Machine-learning estimates, not calculations

At the estimated r2SCAN+rVV10 level, YOF(0001) [R-3m] with a TiSi(001) [Pnma] overlayer (remark: this method failed a lab check: work of separation) shows a work of separation of 0.93 J/m².
According to estimated r2SCAN+rVV10, Ni3Ge(111) [Pm-3m] with a HoRh(110) [Pm-3m] overlayer has a work of separation of 3.18 J/m².
At the estimated r2SCAN+rVV10 level, TaTe2(20-1) [C2/m] with a Ru(10-11) [P63/mmc] overlayer shows a work of separation of 1.95 J/m².
At the estimated r2SCAN+rVV10 level, SiO2(101) [P41212] with a TmAu(111) [Pm-3m] overlayer (remark: this method failed a lab check: work of separation) shows a work of separation of 3.08 J/m².
According to estimated r2SCAN+rVV10, Pm-3m ScAl3(110) on P4/nmm BiOBr(001) (remark: this method failed a lab check: work of separation) has a work of separation of 0.55 J/m².
According to estimated r2SCAN+rVV10, R-3m CaGa2As2(10-14) on P-3m1 AgScSe2(10-12) has a work of separation of 1.12 J/m².
According to estimated r2SCAN+rVV10, CrSb(0001) [P63/mmc] with a NiB(010) [Cmcm] overlayer has a work of separation of 3.28 J/m².
At the estimated r2SCAN+rVV10 level, V(110) on NaTaO3(010) (orthorhombic perovskite structure) (remark: this method failed a lab check: a work of adhesion's change between two substrates) shows a work of separation of 1.23 J/m².
According to estimated r2SCAN+rVV10, NdZn(110) [Pm-3m] with an Y3Ge5(001) [Fdd2] overlayer has a work of separation of 2.02 J/m².
According to estimated r2SCAN+rVV10, Mg4Ta2O9(0001) [P-3c1] with a WB2(0001) [P63/mmc] overlayer (remark: this method failed a lab check: work of separation) has a work of separation of 2.19 J/m².
According to estimated r2SCAN+rVV10, SrCO3(101) [Pnma] with a CaO(100) [Fm-3m] overlayer has a work of separation of 0.59 J/m².
At the estimated r2SCAN+rVV10 level, an Ir(001)/In2O3(11−20) (corundum structure) stack (remark: this method failed a lab check: a work of adhesion's change between two substrates) shows a work of separation of 2.09 J/m².